crystal, theory, remark, result
cubic SnTe(100)/cubic YNiBi(110) heterostructure, ML-r²SCAN+rVV10 with HSE06 band edges, -, valence-band edge of SnTe above that of YNiBi -0.05 eV
rhombohedral YOF(0001)/chalcopyrite CaGeN2(001) heterostructure, ML-r²SCAN+rVV10 with HSE06 band edges, -, valence-band edge of YOF above that of CaGeN2 -2.29 eV
Pm-3m PbTiO3(100) on R-3m AgAlO2(10-14), ML-r²SCAN+rVV10 with HSE06 band edges, -, valence-band edge of PbTiO3 above that of AgAlO2 -0.24 eV
rhombohedral Ga2O3(0001)/fluorite CaF2(110) heterostructure, ML-r²SCAN+rVV10 with HSE06 band edges, -, valence-band edge of Ga2O3 above that of CaF2 2.18 eV
cubic SrO(100)/monoclinic InTaO4(11-1) heterostructure, ML-r²SCAN+rVV10 with HSE06 band edges, -, valence-band edge of SrO above that of InTaO4 1.28 eV
HfO2(001) [Pbca]/orthorhombic YBO3(100) heterostructure, ML-r²SCAN+rVV10 with HSE06 band edges, -, valence-band edge of HfO2 above that of YBO3 -0.10 eV
Pna21 BiInO3(100) on Pnma LaAsTe(100), ML-r²SCAN+rVV10 with HSE06 band edges, -, valence-band edge of BiInO3 above that of LaAsTe -2.63 eV
cubic BaTe(100)/wolframite InNbO4(110) heterostructure, ML-r²SCAN+rVV10 with HSE06 band edges, -, valence-band edge of BaTe above that of InNbO4 2.95 eV
P63/mmc SrCuAs(10-10) on F-43m GaAs(110), ML-r²SCAN+rVV10 with HSE06 band edges, -, valence-band edge of SrCuAs above that of GaAs 0.89 eV
fluorite CaF2(111)/cubic InP(110) heterostructure, ML-r²SCAN+rVV10 with HSE06 band edges, -, valence-band edge of CaF2 above that of InP -5.02 eV
tetragonal Cu2HgSiTe4(001)/cubic CeO2(111) heterostructure, ML-r²SCAN+rVV10 with HSE06 band edges, -, valence-band edge of Cu2HgSiTe4 above that of CeO2 2.48 eV
rock-salt KI(110)/rhombohedral AlF3(10-14) heterostructure, ML-r²SCAN+rVV10 with HSE06 band edges, -, valence-band edge of KI above that of AlF3 5.57 eV
F-43m AlP(111)A on P-43m Cu3VS4(110), ML-r²SCAN+rVV10 with HSE06 band edges, -, valence-band edge of AlP above that of Cu3VS4 0.25 eV
TiO2(110) [P42/mnm]/pyrochlore Gd2Ti2O7(110) heterostructure, ML-r²SCAN+rVV10 with HSE06 band edges, 4f levels left out, valence-band edge of TiO2 above that of Gd2Ti2O7 0.41 eV
P-4m2 AlInAs2(112) [zincblende (110)] on P212121 BaSiO3(001), ML-r²SCAN+rVV10 with HSE06 band edges, -, valence-band edge of AlInAs2 above that of BaSiO3 3.17 eV
cubic SrTiO3(110)/orthorhombic PtO2(100) heterostructure, ML-r²SCAN+rVV10 with HSE06 band edges, -, valence-band edge of SrTiO3 above that of PtO2 -0.92 eV
cubic SrO(100)/cubic BP(111)B heterostructure, ML-r²SCAN+rVV10 with HSE06 band edges, -, valence-band edge of SrO above that of BP -2.88 eV
cubic BaS(100)/tetragonal BaMoO4(001) heterostructure, ML-r²SCAN+rVV10 with HSE06 band edges, -, valence-band edge of BaS above that of BaMoO4 2.74 eV
F-43m ZnS(110) on I4/mmm OsAl2(001), ML-r²SCAN+rVV10 with HSE06 band edges, -, valence-band edge of ZnS above that of OsAl2 -1.43 eV
rhombohedral NaHF2(01-12)/cubic Rb3AuO(110) heterostructure, ML-r²SCAN+rVV10 with HSE06 band edges, -, valence-band edge of NaHF2 above that of Rb3AuO -6.93 eV
orthorhombic Ag3PSe4(110)/eulytite-type Bi4Ge3O12(110) heterostructure, ML-r²SCAN+rVV10 with HSE06 band edges, -, valence-band edge of Ag3PSe4 above that of Bi4Ge3O12 1.90 eV
Pmc21 AlGaN2(100) [wurtzite (11-20)] on R3m GeTe(11-20), ML-r²SCAN+rVV10 with HSE06 band edges, -, valence-band edge of AlGaN2 above that of GeTe -2.42 eV
"tetragonal AgInS2(101)/orthorhombic LaAsTe(100) heterostructure, coincidence cell 3", ML-r²SCAN+rVV10 with HSE06 band edges, -, valence-band edge of AgInS2 above that of LaAsTe -1.23 eV
rhombohedral AlF3(10-14)/tetragonal CuGaS2(101) heterostructure, ML-r²SCAN+rVV10 with HSE06 band edges, -, valence-band edge of AlF3 above that of CuGaS2 -6.52 eV
"tetragonal MgF2(110)/antifluorite Na2O(110) heterostructure, coincidence cell 2", ML-r²SCAN+rVV10 with HSE06 band edges, -, valence-band edge of MgF2 above that of Na2O -4.43 eV
cubic ZnS(110)/marcasite-type OsSb2(010) heterostructure, ML-r²SCAN+rVV10 with HSE06 band edges, -, valence-band edge of ZnS above that of OsSb2 -1.01 eV
rhombohedral LaCuO2(01-12)/TiO2(101) [I41/amd] heterostructure, ML-r²SCAN+rVV10 with HSE06 band edges, -, valence-band edge of LaCuO2 above that of TiO2 1.73 eV
orthorhombic InBr(010)/cubic YNiBi(100) heterostructure, ML-r²SCAN+rVV10 with HSE06 band edges, -, valence-band edge of InBr above that of YNiBi -1.19 eV
P-3m1 Hf2N2S(01-11) on I-42d AgInS2(101), ML-r²SCAN+rVV10 with HSE06 band edges, -, valence-band edge of Hf2N2S above that of AgInS2 0.25 eV
"rhombohedral RbLuS2(0001)/tetragonal CuBSe2(101) heterostructure, coincidence cell 2", ML-r²SCAN+rVV10 with HSE06 band edges, -, valence-band edge of RbLuS2 above that of CuBSe2 1.18 eV
monoclinic Sc2Si2O7(110)/tetragonal CdSnAs2(110) heterostructure, ML-r²SCAN+rVV10 with HSE06 band edges, -, valence-band edge of Sc2Si2O7 above that of CdSnAs2 -3.66 eV
trigonal MgCl2(0001)/hexagonal BeO(11-20) heterostructure, ML-r²SCAN+rVV10 with HSE06 band edges, -, valence-band edge of MgCl2 above that of BeO -0.46 eV